Surrogate-model predictions

We ran ML-predicted HSE06 on the Mg_Si-Cu_i pair in low quartz (SiO2) (remark: shallow levels aren't counted) and found that its +2/+1 level, VBM-referenced is 0.37 eV. We ran ML-estimated HSE06 on one Mo atom in place of a host Hf atom paired with the Lu-on-Hf substitution at nearest-neighbour distance in m-HfO2 (remark: shallow levels aren't counted) and found that its thermodynamic -1/-2 level above the valence band is 4.83 eV.